Estimates, from a fitted model

For each compound: ML-estimated E_g [eV]; ML-estimated enthalpy of formation ΔH_f [eV/atom]; ML-estimated bulk modulus K [gigapascals]; ML-estimated shear modulus G [gigapascals]; ML-estimated nanoindentation hardness [GPa]
Ba₂NdS₆Sb = 1.96, -1.71, 51, 24.7, 2.3
AgAsBe = 0.65, -0.10, 87, 38.7, 3.2
BeFe₂O₄ = 2.02, -2.08, 194, 82, 11
Mg₃Sb₀.₃₅Bi₁.₆₅ = 0.11, -0.36, 40.7, 14.3, 0.62
N₄SiSr₄ = 1.87, -1.08, 78, 33.9, 5.8
Cl₂Cu₃Ge₂O₄ = 2.64, -1.19, 37.9, 20.0, 3.4
B₁₂Ga₁₀O₄₁Sr₈ = 4.97, -2.78, 82, 37.6, 6.9
P6₃mc Hg₀.₉₇Ge₀.₀₃I₂ = 2.46, -0.33, 13.8, 6.2, 0.40
In0.2Ga0.8P = 2.24, -0.48, 82, 48.6, 7.7
NbS₃Tl = 0.87, -0.86, 34.1, 18.5, 1.2
H₁₈Hg₂I₇N₉Ti₃ = 1.72, -0.54, 16.9, 8.4, 1.2
C2/m Ge₀.₂₅Bi₀.₇₅S₂ = 1.18, -0.32, 41.6, 20.0, 1.7
O₇PSr₂V = 3.38, -3.03, 67, 35.2, 4.8
Bi₃LiPbS₆ = 0.79, -0.51, 44.3, 22.8, 1.0
CuGeKSe₃ = 1.52, -0.66, 25.5, 13.0, 1.6
CLu₂N₂O₂ = 4.85, -2.31, 137, 35.1, 6.9
Na2Zn2Te7Si2 = 1.79, -0.52, 21.7, 10.6, 1.7
EuPr₁.₉₈Er₀.₀₂S₄ = 1.63, -2.41, 73, 34.4, 2.9
Eu₂S₃SeSi = 2.09, -1.80, 45.1, 23.0, 2.4
Br₅Cs₂IPd = 1.39, -1.12, 13.8, 6.4, 0.80
CaGa₂Te₄ = 1.01, -0.81, 27.5, 15.1, 1.7
Ca₃F₉IO = 5.56, -3.16, 47.8, 22.6, 2.6
Zr₀.₆Re₀.₄S₃ = 1.24, -1.01, 32.8, 21.9, 3.2
Sr₃Bi₀.₇₉₅La₀.₂₆₅N₀.₉₇O₀.₀₅ = 0.73, -1.04, 48.5, 33.8, 3.1
Tl₀.₇Rb₀.₃B₃O₅ = 4.13, -2.42, 37.1, 19.9, 4.8
Hg₂MgSe₅Zn₂ = 1.38, -0.70, 54, 19.2, 1.2
BCl₂Cu₂LiO₃ = 2.86, -1.61, 43.0, 20.3, 3.4
Na4Lu3In3S11 = 3.00, -1.55, 44.1, 23.7, 2.1
Ag₂In₂Si₀.₉Ge₀.₁Se₆ = 1.71, -0.50, 36.5, 16.0, 2.0
Bi₁.₈Tl₀.₂Te₃ = 0.19, -0.18, 35.9, 18.4, 0.9
ScBr₀.₁Cl₀.₉O = 5.40, -3.31, 43.3, 26.7, 3.9
Ag₁₀Bi₄O₁₁ = 2.06, -0.61, 45.5, 17.3, 2.2